Machine-learning estimates, not calculations

According to estimated HSE06, the first-neighbour pair formed by an interstitial N atom and S on the O sublattice in α-quartz SiO2 (remark: shallow levels aren't counted) has a transition level for +3/+2 relative to the VBM of 0.1 eV. At the estimated HSE06 level, the 1NN complex of Mg substituting for Hf with the Cr_i defect in o-HfO2 (space group Pca21) (remark: shallow levels aren't counted) shows an energy of the -2/-3 transition above the valence band top of 5.42 eV. At the ML-HSE06 level, Mg at a B site paired with a Cl atom at an interstitial site in h-BN (space group P63/mmc) (remark: shallow levels aren't counted) shows a transition level above valence band (+1/0) of 1.09 eV. At the estimated HSE06 level, the first-neighbour pair formed by a single Mn interstitial and the Hf-on-Al substitution in α-Al2O3 (remark: shallow levels aren't counted) shows a +4/+3 ionization level above the VBM of 1.22 eV. According to estimated HSE06, a nearest-neighbor pair of S in place of one O atom and a Cl_O substitution in monoclinic ZrO2 (remark: shallow levels aren't counted) has a 0/-1 ionization level above the VBM of 4.97 eV. At the ML-estimated HSE06 level, In on Ge's site next to interstitial H in rutile GeO2 (remark: shallow levels aren't counted) shows a +1/0 charge-state transition energy above the VBM of 0.04 eV. At the estimated HSE06 level, Pd on Si's site next to Te on Si's site in diamond cubic Si (space group Fd-3m) (remark: shallow levels aren't counted) shows a transition level above valence band (+1/0) of 0.69 eV. According to ML-HSE06, I occupying one N site next to O substituting for N in wurtzite GaN (remark: shallow levels aren't counted) has a thermodynamic +3/+1 level above the valence band of 2.44 eV. At the surrogate HSE06 level, Bi substituting for C next to a Nb atom occupying a C site in diamond (remark: shallow levels aren't counted) shows a position of the +2/+1 level above the VBM of 1.67 eV. At the ML-estimated HSE06 level, the Ga_Al-P_Al complex in wurtzite AlN (remark: shallow levels aren't counted) shows a thermodynamic charge transition level (0/-2) from the valence band of 4.93 eV. At the ML-estimated HSE06 hybrid DFT level, the complex formed by an interstitial vanadium atom and a substitutional beryllium impurity at the silicon site in 4H-SiC (remark: shallow levels aren't counted) shows a transition level above valence band (+1/0) of 1.4 eV. At the ML-estimated HSE06 level, Te replacing a Ge atom beside P substituting for Ge in germanium (remark: shallow levels aren't counted) shows a +2/+1 charge-state transition energy above the VBM of 0.15 eV.